ML estimates for possibly hypothetical materials (not calculations):

When YGa on InAlAs2(001) is calculated with ML-r2SCAN with HSE06 band edges (remark: this method failed a lab check), the Ec − EF at the interface is 0.24 eV. We ran ML-r2SCAN with HSE06 band edges on NiGa on InGaAs2(110) (remark: this method failed a lab check) and found that its Ec − EF at the interface is -0.05 eV. We ran ML-r2SCAN with HSE06 band edges on a film of HfSn on diamond (001) (remark: this method failed a lab check) and found that its Ec − EF at the interface is 3.87 eV. When RuAl on Si(110), with segregated Y is calculated with ML-r2SCAN with HSE06 band edges (remark: this method failed a lab check), the Ec − EF at the interface is 0.52 eV. When ScRh on CdTe(001) is calculated with ML-r2SCAN with HSE06 band edges (remark: this method failed a lab check), the Ec − EF at the interface is 0.31 eV. We ran ML-r2SCAN with HSE06 band edges on a film of LaS on Ge (111) (remark: this method failed a lab check) and found that its Ec − EF at the interface is 0.59 eV. When a film of AuGa on Si (110) is calculated with ML-r2SCAN with HSE06 band edges (remark: this method failed a lab check), the Ec − EF at the interface is 0.73 eV. When a film of HfGe2 on Si (001), with segregated Ge is calculated with ML-r2SCAN with HSE06 band edges (remark: this method failed a lab check), the Ec − EF at the interface is 0.29 eV.